# Predictions of a model fitted to DFT for known or invented materials (not first-principles results)

When SrLa2Ge2S8 (space group I41/amd) is calculated with ML-r²SCAN+rVV10, the bulk modulus is 51.1 GPa. When NaSn6O8(PO4) (space group I41/acd) is calculated with ML-r²SCAN+U, the bulk modulus is 110 GPa. When AcMnW7C6 (space group P4) is calculated with ML-DFT (PBEsol), the bulk modulus is 260 GPa. When HgGeSb₂ (space group I-42d) is calculated with ML-r2SCAN meta-GGA, the bulk modulus is 47.3 GPa. We ran ML-r2SCAN meta-GGA on Ba₄Zn₃Sn₂Ir₃Pt₈ (space group P-4m2) and found that its bulk modulus is 112 GPa. When Mg₂PtAu₆ (space group C2/m) is calculated with ML-r2SCAN meta-GGA, the bulk modulus is 135 GPa. When Mn₆Fe₁₀O₂₁ (space group P-3) is calculated with ML-r²SCAN+U, the bulk modulus is 170 GPa. We ran ML-r2SCAN meta-GGA on Ba₂NiZrTe₆ (space group R-3m) and found that its bulk modulus is 40.6 GPa.